The ML-estimated workfunction of CuCSO is on the order of 4.28 eV.
Recall that the ML-estimated E_g of SrSiOSe2 is 3.84 eV.
Table 1. Selected properties of tetragonal NiRu2In (I4/mmm). ML-estimated Debye temperature: 260 K
OK so ScGeSe3 has an ML-estimated total thermal conductivity of 1.47 W/(m K).
K2Li2TiO4 — ML-estimated thermal conductivity κ: 1.80 W/(m K)
It is known that P21/c La2NiIr0.6Ti0.4O6 has an ML-estimated volume per atom of 12.26 Å³.
Product: Dy2Cd0.3Sr0.7O4
ML-estimated θ_D: 390 K
- GaSiGe5: ML-estimated band gap ~ 1.0 eV